Neural-network predictions (not calculations):

[ML-r2SCAN+rVV10] monolayer ZrNCl on NiSi2(111): unrelaxed work of separation = 0.3 J/m²
[an ML model of a learned potential] amorphous Ga17As10Te73: density = 5.4 g/cm³